Approximate values from a learned model (not calculations)

Calculations on amorphous Ta46Al30Sc14Cs10 oxynitride with 31% N with an ML model of a learned potential yield a mass density of 5.9 g cm⁻³.
Calculations on amorphous Si78Sr14Y8 oxide with an ML model of a learned potential yield a mass density of 2.8 g cm⁻³.
Calculations on gallium-germanium-tellurium-sulfur glass (7 at.% Ga, 10 at.% Ge, 27 at.% Te and 56 at.% S) with an ML model of a learned potential yield a mass density of 3.7 g cm⁻³.
With an ML model of a learned potential, we obtain for gallium-germanium-arsenic-tellurium-sulfur glass (5 at.% Ga, 20 at.% Ge, 30 at.% As, 6 at.% Te and 39 at.% S) a mass density of 3.8 g cm⁻³.
Calculations on Si$_{23.9}$Mg$_{15.9}$O$_{52.9}$N$_{7.2}$ glass with an ML model of a learned potential yield a mass density of 2.6 g cm⁻³.
Calculations on amorphous silicon aluminum oxynitride (Al/(Si+Al) = 0.12, N/(N+O) = 0.28) with an ML model of a learned potential yield a mass density of 2.5 g cm⁻³.
Calculations on amorphous Si57Sr39La4 oxide with an ML model of a learned potential yield a mass density of 3.4 g cm⁻³.
Calculations on gallium-germanium-silicon-sulfur glass (22 at.% Ga, 29 at.% Ge, 6 at.% Si and 43 at.% S) with an ML model of a learned potential yield a mass density of 3.6 g cm⁻³.
Calculations on amorphous Si62Sr29Ta9 oxide with an ML model of a learned potential yield a mass density of 3.5 g cm⁻³.
Calculations on silicon-arsenic-selenium glass (28 at.% Si, 28 at.% As and 44 at.% Se) with an ML model of a learned potential yield a mass density of 3.4 g cm⁻³.
Calculations on amorphous Mg41As26La19Ti14 oxide with an ML model of a learned potential yield a mass density of 4.3 g cm⁻³.
With an ML model of a learned potential, we obtain for aluminum-germanium-antimony glass (9 at.% Al, 17 at.% Ge and 74 at.% Sb) a mass density of 5.5 g cm⁻³.